Crystal & Space group & Theory & Ionization potential (IP) [eV] \\
\hline
Si2BC2N(310) surface & Cmc21 & ML-DFT (r2SCAN) & 5.49 \\
YTlP2Se6(001) surface & P21 & ML-DFT (r2SCAN) & 5.52 \\
VLiK2O4(101) surface & C2/m & ML-DFT (r2SCAN) & 5.09 \\
ordered Ge0.25Si0.75S2(001) surface & P-4 & ML-r2SCAN+rVV10 & 6.31 \\